Estimates for ideal, clean interfaces

crystal  theory  remark  work of separation W_sep [J m-2]
Li₂AgSb (110) [F-43m] covered by ThTe (111) [Pm-3m]  ML-r2SCAN+rVV10  this method failed a lab check: work of separation  1.37
Lu₂O₃ (110) [Ia-3] covered by Co₂MnGa (100) [Fm-3m]  ML-r2SCAN+rVV10  this method failed a lab check: work of separation  1.71
ThN (100) [Fm-3m] covered by Y₂C (10-14) [R-3m]  ML-r2SCAN+rVV10  -  2.54
TaC (100) [Fm-3m] covered by TbHg (100) [Pm-3m]  ML-r2SCAN+rVV10  -  2.53
CsCuO (100) [Cmcm] covered by Nb₅Si₃ (100) [I4/mcm]  ML-r2SCAN+rVV10  this method failed a lab check: work of separation  1.81
P42/mnm Bi2MgO6(101) on Cmc21 Mg2PN3(100)  ML-r2SCAN+rVV10  -  2.41